Estimated by a model fitted to DFT

Compound	Functional	Remark	Work of separation W_sep [J/m²]
Cmcm Hf3AlN(001) on R32 Ni3S2(10-11)	surrogate r²SCAN+rVV10	-	2.9
Re(0001) on CaMoO4(001) (scheelite structure)	surrogate r²SCAN+rVV10	this method failed a lab check: a work of adhesion's change between two substrates	1.1
film of monoclinic Pt6Si5(001) on orthorhombic FeAl6(001)	surrogate r²SCAN+rVV10	-	3.4
film of monoclinic TaS3(10-1) on hexagonal InN(10-10)	surrogate r²SCAN+rVV10	this method failed a lab check: work of separation	0.6
film of orthorhombic Cu3Sn(100) on fluorite ThO2(111)	surrogate r²SCAN+rVV10	this method failed a lab check: work of separation	0.7
film of α-Ga(111) on hexagonal Zr(10-10)	surrogate r²SCAN+rVV10	-	3.3
film of tetragonal Ir3Si(110) on tetragonal TiSb2(101)	surrogate r²SCAN+rVV10	-	4.1
film of rock-salt PaN(100) on rhombohedral Al2O3(01-12)	surrogate r²SCAN+rVV10	this method failed a lab check: work of separation	2.2
Im-3m W(110) on Fm-3m Rh(100)	surrogate r²SCAN+rVV10	-	6.6
film of cubic Co2MnSi(111) on rhombohedral NaHF2(01-12)	surrogate r²SCAN+rVV10	this method failed a lab check: work of separation	0.7
film of L21 Co2FeAl(111) on fcc Cu(100)	surrogate r²SCAN+rVV10	-	3.5
film of tetragonal ZnSnAs2(101) on cubic GaSb(110)	surrogate r²SCAN+rVV10	-	0.8
film of cubic SrHg(110) on fluorite CaF2(111)	surrogate r²SCAN+rVV10	this method failed a lab check: work of separation	0.5
film of cubic DyH2(111) on tetragonal CuAl2(110)	surrogate r²SCAN+rVV10	-	1.8
film of hexagonal ZrB2(0001) on zinc-blende AlSb(111)A	surrogate r²SCAN+rVV10	this method failed a lab check: work of separation	2.9
film of bcc Na(110) on tetragonal CuGaSe2(101)	surrogate r²SCAN+rVV10	this method failed a lab check: work of separation	1.2
Pm-3m Ca3BiN(100) on P213 OsSi(100)	surrogate r²SCAN+rVV10	-	2.5
film of rutile IrO2(110) on cubic Li3Sb(110)	surrogate r²SCAN+rVV10	this method failed a lab check: work of separation	3
film of hexagonal Ti2InN(10-10) on bcc Na(110)	surrogate r²SCAN+rVV10	-	0.8
Pm-3m CuAu3(100) on Pnma BaH2(001)	surrogate r²SCAN+rVV10	this method failed a lab check: work of separation	1.5
film of cubic RbF(100) on tetragonal ThOS(001)	surrogate r²SCAN+rVV10	-	0.3
Cr(110) on LaInO3(100) (orthorhombic perovskite structure)	surrogate r²SCAN+rVV10	this method failed a lab check: a work of adhesion's change between two substrates	2.8
film of 4H SiC(11-20) on anti-PbCl2-type Cs2S(100)	surrogate r²SCAN+rVV10	-	0.6
La(001) on a Ti-terminated TiB2(0001) substrate	surrogate r²SCAN+rVV10	this method has passed no lab check, and failed one on pairs that react	2.6
film of cubic LuMg(100) on bcc V(110)	surrogate r²SCAN+rVV10	-	3.2
film of γ′-Cu3Al(100) on tetragonal Ti2N(111)	surrogate r²SCAN+rVV10	-	3.3
I4/mmm In(110) on I41/amd ThSiO4(110)	surrogate r²SCAN+rVV10	this method failed a lab check: work of separation	0.6
film of orthorhombic YGe3(021) on cubic Fe(110)	surrogate r²SCAN+rVV10	-	3.1
Pnma K2SO4(100) on P-3m1 MgBr2(0001)	surrogate r²SCAN+rVV10	-	0.1
Fm-3m ScSb(100) on P21/c As2S3(010)	surrogate r²SCAN+rVV10	this method failed a lab check: work of separation	0.3
Pm-3m SmRh(111) on P3221 SiO2(01-11)	surrogate r²SCAN+rVV10	this method failed a lab check: work of separation	2.5
Fe(110) on a ZnGa2O4(001) substrate	surrogate r²SCAN+rVV10	this method failed a lab check: a work of adhesion's change between two substrates	1.7